Compound & Theory & Remark & Hole barrier from the first layer into the second [eV] \\
\hline
AlxGa1−xP (x = 0.75)/Al0.625Ga0.375As0.8125Sb0.1875 heterojunction grown on In0.375Al0.625As(001) & ML-HSE06 + SOC & this method failed a lab check & -0.5 \\
Si1−xGex (x = 0.90625)/Si1−xGex (x = 0.6875) heterojunction grown on Si0.5Ge0.5(001) & ML-HSE06 + SOC & this method failed a lab check & 0.2 \\
InAs/AlxGa1−xAs (x = 0.4375) heterojunction grown on GaAs0.375P0.625(001) & ML-HSE06 + SOC & this method failed a lab check & 0.6 \\
GaAs0.375Sb0.625/ZnSe0.6875Te0.3125 on GaSb(110) & ML-HSE06 + SOC & this method failed a lab check & 0.9 \\
AlAs/In0.125Ga0.875P on GaAs(110) & ML-HSE06 + SOC & this method failed a lab check & -0.2 \\
AlxGa1−xAs (x = 0.125)/InAs1−xPx (x = 0.5625) heterojunction grown on InP(001) & ML-HSE06 + SOC & this method failed a lab check & 0.3 \\
InxGa1−xAs (x = 0.375)/In0.1875Al0.8125As0.875Sb0.125 heterojunction grown on InAs0.4375P0.5625(110) & ML-HSE06 + SOC & this method failed a lab check & 0.2 \\
Si1−xGex (x = 0.21875)/Si1−xGex (x = 0.625) heterojunction grown on Hg0.5625Zn0.4375S0.5Se0.5(110) & ML-HSE06 + SOC & this method failed a lab check & -0.2 \\